Surrogate-model predictions

Compound, Method, Remark, Work of separation [J/m²]
film of LaGa2(0001) on Dy(0001), ML-predicted r²SCAN+rVV10, -, 2.74
film of MgMoN2(0001) on monoclinic HfZrO4(102) [ferroelectric hafnia (210)], ML-predicted r²SCAN+rVV10, -, 2.01
P63/mmc Tc(0001) on Pnnm FeP2(010), ML-predicted r²SCAN+rVV10, this method failed a lab check: work of separation, 4.56
film of V2C(111) on Fe3Al2Si4(021), ML-predicted r²SCAN+rVV10, -, 3.98
film of rhombohedral GeTe(11-20) on Sr2SnS4(010), ML-predicted r²SCAN+rVV10, -, 0.46
film of LaCuOS(001) on GaSb(100), ML-predicted r²SCAN+rVV10, -, 1.29
P-6m2 WN(0001) on Fm-3m TaN(100), ML-predicted r²SCAN+rVV10, -, 5.15
film of MoGe2(001) on InN(11-20), ML-predicted r²SCAN+rVV10, this method failed a lab check: work of separation, 2.48
P21212 Pd7Se4(100) on Pna21 ZnSiN2(010), ML-predicted r²SCAN+rVV10, this method failed a lab check: work of separation, 1.67
Fe(110)/InTaO4(−111), ML-predicted r²SCAN+rVV10, this method failed a lab check: a work of adhesion's change between two substrates, 1.72
film of Ta3Al2C(110) on Gd2Sn2O7(110), ML-predicted r²SCAN+rVV10, this method failed a lab check: work of separation, 2.06
film of Ni3B(010) on ScAlO3(110), ML-predicted r²SCAN+rVV10, this method failed a lab check: work of separation, 1.84
film of CoGa3(100) on CdTe(110), ML-predicted r²SCAN+rVV10, this method failed a lab check: work of separation, 0.93
film of NdBO3(101) on SiO2(001) [I-42d], ML-predicted r²SCAN+rVV10, -, 2.21
film of WS2(0001) on Mg2V2O7(001), ML-predicted r²SCAN+rVV10, -, 0.28
film of In2Ge2O7(110) on K2HgO2(001), ML-predicted r²SCAN+rVV10, -, 0.44
film of InGaP2(100) [zincblende (110)] on AlAs(110), ML-predicted r²SCAN+rVV10, -, 1.95
film of KPrS2(10-14) on InAs(110), ML-predicted r²SCAN+rVV10, -, 0.53
film of Os(0001) on NbSb2(20-1), ML-predicted r²SCAN+rVV10, -, 2.91
R3c BiFeO3(11-20) on F-43m BP(110), ML-predicted r²SCAN+rVV10, -, 2.29
P2/c ZnWO4(010) on P63/mmc BaNiO3(11-20), ML-predicted r²SCAN+rVV10, -, 1.12
film of Zr2InN(10-10) on Ag3AsS4(010), ML-predicted r²SCAN+rVV10, this method failed a lab check: work of separation, 1.88
Fm-3m Ir(110) on P63/mmc TaS2(0001), ML-predicted r²SCAN+rVV10, -, 2.1
film of HfN(100) on Cu2ZnSnSe4(100), ML-predicted r²SCAN+rVV10, this method failed a lab check: work of separation, 1.55
Pm-3m Ti3AlN(110) on Pm-3m NdZn(110), ML-predicted r²SCAN+rVV10, -, 2.95
film of MgBr2(0001) on RbHoSe2(10-14), ML-predicted r²SCAN+rVV10, -, 0.19
film of UO3(110) on Rb2O(111), ML-predicted r²SCAN+rVV10, -, 0.77
film of PdTe(10-10) on ZrSi2(021), ML-predicted r²SCAN+rVV10, -, 1.5
film of ε-GaSe(0001) on BAs(111)A, ML-predicted r²SCAN+rVV10, -, 0.28
film of SrMg(111) on Ba5Nb4O15(0001), ML-predicted r²SCAN+rVV10, this method failed a lab check: work of separation, 2.17
P42/mnm IrO2(100) on P-4m2 Ga2AsP(112) [zincblende (110)], ML-predicted r²SCAN+rVV10, this method failed a lab check: work of separation, 1.99
film of Na(110) on tetragonal BaTiO3(210), ML-predicted r²SCAN+rVV10, this method failed a lab check: work of separation, 1.17